Estimates, from a fitted model

Columns: ML-estimated thermal conductivity [W/(m K)]; ML-estimated compression modulus [GPa]
MnO$_5$Ti$_2$ (Cmcm, #63) = 3.9 162
Er$_2$O$_7$Zr$_2$ = 1.9 171
Fe$_{0.136}$Cu$_{0.544}$Ag$_{0.3}$InTe$_2$ = 1.5 39.7
AgCs$_2$I$_6$Yb = 0.46 15.5
Ta2CoS6 = 7.7 47.2
Al$_5$O$_{12}$Sm$_3$ = 8 181
HgK$_6$Se$_4$ = 0.9 20.6
Cu$_3$FeO$_4$ = 5.9 134
InO = 21 93
Sb$_2$Sr$_2$Yb = 1.4 40.3
Bi$_5$Se$_8$ = 1.4 40.6
HfNiSm = 5.7 78
Hg$_5$O$_4$PSe (P4/nmm, #129) = 0.9 52
Cl$_2$O$_9$Pr$_2$Sb$_2$Zr$_2$ = 2.0 85
Ag$_2$CdSe$_4$Sn = 0.8 45.4
LaIrSi0.15Ge2.85 = 18 114